Estimated by a model fitted to DFT

1. HfO2 (space group Pca21), C on Hf's site next to Lu on Hf's site: ML-DFT-HSE06 (remark: shallow levels aren't counted) transition level above valence band (0/-1) 1.2 eV
2. theta-Al2O3 (space group C2/m), Ga on Al's site next to In on Al's site: estimated DFT-HSE06 binding energy (positive if they attract) (Ga_Al(0) + In_Al(+1) → Ga_Al–In_Al(+1)) 0.01 eV
3. 4H-SiC (space group P6₃mc, hexagonal), Al–N complex (Al(C)–Nᵢ): ML-estimated DFT-HSE06 binding energy (positive if they attract) (Al_C(0) + N_i(+1) → Al_C–N_i(+1)) 1.69 eV